Neural-network predictions for real and hypothetical materials (not first-principles results):

ML-DFT (r2SCAN) run on Ta2NbN4 [I4/mmm], neutral V_N, N-rich finished: energy of formation = 1.82 eV
ML-r2SCAN+rVV10 run on Na3UTi2S6 [P3m1], neutral S vacancy, S-rich finished: energy of formation = 4.14 eV
ML-DFT (r2SCAN) run on LaRh3Ge2 [P63/mmc], neutral V_Ge, Ge-rich finished: energy of formation = 2.80 eV
ML-r2SCAN+rVV10 run on ordered AlAs0.25P0.75 [Amm2], neutral V_P, P-rich finished: energy of formation = 4.52 eV
ML-r2SCAN+rVV10 run on Bi3ZrSe2 [P-3m1], neutral V_Bi, Bi-rich finished: energy of formation = 0.27 eV
ML-DFT (r2SCAN) run on MgCoO2 [R-3m], neutral V_O, O-rich finished: energy of formation = 5.62 eV
ML-DFT (r2SCAN) run on Ir6Ga5Os2 [P-62m], neutral V_Ir, Ir-rich finished: energy of formation = 0.56 eV
ML-DFT (r2SCAN) run on YLiB4 [Pbam], neutral V_B, B-rich finished: energy of formation = 2.38 eV
ML-DFT (r2SCAN) run on Fe6Co2N [I4/mmm], neutral V_N, N-rich finished: energy of formation = 1.00 eV
ML-DFT (r2SCAN) run on W4Co2N [Fd-3m], neutral V_Co, Co-rich finished: energy of formation = 1.55 eV
ML-r2SCAN+rVV10 run on TiTe3 [P21/m], neutral V_Te, Te-rich finished: energy of formation = 0.50 eV
ML-r2SCAN+rVV10 run on Mg4Se3Te [P3221], neutral Mg vacancy, Mg-rich finished: energy of formation = 3.96 eV